Estimates from a network trained on simulations for known or invented materials.

Compound, Theory, Unrelaxed work of separation W_sep [J m⁻²]
ML BiOCl in contact with CuZn (110), ML-r²SCAN+rVV10, 0.3
ML Bi₂Se₃ in contact with Tl (0001), ML-r²SCAN+rVV10, 0.5
monolayer MoSe2 on W(100), ML-r²SCAN+rVV10, 2.1
ML SnS in contact with Tl (101̄0), ML-r²SCAN+rVV10, 0.5
ML phosphorene in contact with Re (101̄0), ML-r²SCAN+rVV10, 4.8
ML ZrNCl in contact with Td-WTe₂, ML-r²SCAN+rVV10, 0.2
ML WSSe (S side down) in contact with CoSi₂ (110), ML-r²SCAN+rVV10, 0.6
ML WSe₂ in contact with W (100), ML-r²SCAN+rVV10, 1.6
monolayer HfS2 on Au(110), ML-r²SCAN+rVV10, 0.7
monolayer MoSe2 on Ir(100), ML-r²SCAN+rVV10, 1.5
ML SnSe₂ in contact with CoSi₂ (110), ML-r²SCAN+rVV10, 3.5
ML HfSe₂ in contact with Ir (110), ML-r²SCAN+rVV10, 1.6